Approximate values from a learned model for real and hypothetical materials

* ZnBe3Te4 (space group P63mc): ML-r2SCAN+rVV10 Young's modulus of elasticity 93 GPa
* PdFeP (space group No. 62): ML-r2SCAN meta-GGA Young's modulus of elasticity 154 GPa
* CuTaPo2 (space group No. 132): ML-r2SCAN+rVV10 Young's modulus of elasticity 52 GPa
* V3Al3B4 (space group Amm2): ML-r2SCAN meta-GGA Young's modulus of elasticity 375 GPa
* ScMnCu4Al2 (space group No. 139): ML-r2SCAN meta-GGA Young's modulus of elasticity 154 GPa
* Tl3La2YS6 (space group No. 8): ML-r2SCAN+rVV10 Young's modulus of elasticity 60 GPa
* NaBaTaNbSe5N (space group P4mm): ML-r2SCAN+rVV10 Young's modulus of elasticity 53 GPa
* MoRu2Cu (space group No. 225): ML-r2SCAN meta-GGA Young's modulus of elasticity 272 GPa
* Sc3IrC (space group No. 63): ML-r2SCAN meta-GGA Young's modulus of elasticity 118 GPa
* Lu4Se3S2 (space group No. 12): ML-r2SCAN+rVV10 Young's modulus of elasticity 104 GPa
* Ac3Ru4Ge13 (space group Pm-3n): ML-r2SCAN meta-GGA Young's modulus of elasticity 155 GPa
* BaSrAg5Al5 (space group Amm2): ML-r2SCAN meta-GGA Young's modulus of elasticity 87 GPa
* Hf4Ti3Si2N9O3 (space group No. 160): ML-r2SCAN meta-GGA Young's modulus of elasticity 225 GPa
* Zr3Sn (space group Pm-3n): ML-r2SCAN meta-GGA Young's modulus of elasticity 122 GPa
* SrCuSbS3 (space group P21/m): ML-r2SCAN+rVV10 Young's modulus of elasticity 70 GPa
* Rb2MgGeSe4 (space group No. 121): ML-r2SCAN meta-GGA Young's modulus of elasticity 33.4 GPa